These calculated values have been blurred a little, so none is exact

zincblende SiC, vacancy–H complex (Va_{C}–H_{i}) by approximate hybrid DFT (HSE06) → Eb for Va_{C}^{+} + H_{i}^{-} → (Va_{C}-H_{i})^{0} (energy released on pairing) 2.16 eV
θ-Al2O3 (C2/m), Hf on Al's site next to a vacancy of O by approximate hybrid DFT (HSE06) → Eb for Hf_{Al}^{+} + Va_{O}^{0} → (Hf_{Al}-Va_{O})^{+} (energy released on pairing) -0.29 eV
monoclinic ZrO2, Cl–H complex (Cl_{O}–H_{i}) by approximate hybrid DFT (HSE06) → Eb for Cl_{O}^{+} + H_{i}^{+} → (Cl_{O}-H_{i})^{2+} (energy released on pairing) 0.14 eV
monoclinic HfO2, vacancy–vacancy complex (Va_{O}–Va_{O}) by approximate hybrid DFT (HSE06) → Eb for Va_{O}^{0} + Va_{O}^{+} → (Va_{O}-Va_{O})^{+} (energy released on pairing) 0.64 eV
wurtzite GaN (P63mc), F–F complex (F_{N}–F_{i}) by approximate hybrid DFT (HSE06) (remark: F_i can rearrange into a lower defect) → Eb for EF at midgap (energy released on pairing) 3.03 eV